A fitted model's guesses for materials that may not exist (not first-principles results).

Within ML-r2SCAN, VAl3 [#166] is found to have an estimated band gap of 0.00 eV.
Within ML-HSE06, H at an interstitial site (H_{i}) in AuGeAs [#5] (remark: further charges may be stable) is found to have a transition level above valence band (+1/0) of 0.41 eV.
BaSrRu2Si2 [P4mm] was studied in ML-HSE06, where its estimated band gap equals 0.00 eV.
Cd12Zn3SnSe16 [#217] was studied in ML-r²SCAN and r²SCAN+rVV10, where its electronic permittivity equals 6.90.
Within ML-r2SCAN, the Si(001)–LaTe interface, with N segregated at the interface is found to have an interface energy of 0.29 J/m².
Within ML-r2SCAN, LaPt2CuAl [#119] is found to have an estimated band gap of 0.00 eV.
Within ML-r2SCAN, Tm2BC [#12] is found to have a bulk modulus of 84 GPa.
crystalline Hf3WN4 on amorphous Al2O3 was studied in ML-r2SCAN (remark: a learned potential made the glass), where its unrelaxed work of separation equals 1.05 J/m².
the BaFe2As2(110) surface [#139] was studied in ML-r2SCAN, where its surface energy equals 0.83 J/m2.
Within ML-r2SCAN, Ba2AlNbO6 [#166] is found to have an estimated band gap of 3.28 eV.
Within ML-r2SCAN, Rb3Na(TeSe3)2 [#164] is found to have a mean electron effective mass of 0.45 m_e.
Mn interstitial migration in MnZnTe2 [#160] (ion charge: 2, path: the easiest) was studied in ML-HSE06 on a learned potential's paths, where its migration barrier equals 0.73 eV.
Within ML-r²SCAN+rVV10, YScTe3 [Fdd2] is found to have a shear modulus of 23.5 GPa.
Within ML-r²SCAN with hybrid band edges, a-Zn0.8Ta0.2Te1.11N0.12/GaN (remark: a learned potential made the glass; this method failed a lab check) is found to have an electron barrier of 1.05 eV.
the Tm2ZnAl(100) surface [#123] was studied in ML-r2SCAN, where its work function equals 3.71 eV.
Within ML-r²SCAN+rVV10, Ac2NI2Cl [#72] is found to have a mean electron effective mass of 0.55 m_e.